Estimates for ideal, clean interfaces

hexagonal AlN(112̄0) with a L12 ScRh₃(110) overlayer was studied in ML-estimated r2SCAN+rVV10 (remark: this method failed a lab check: work of separation), where its separation work equals 2.31 J/m^2.
Within ML-estimated r2SCAN+rVV10, tetragonal Sr₂TiO₄(001) with a tetragonal MgAs₄(101) overlayer is found to have a separation work of 0.7 J/m^2.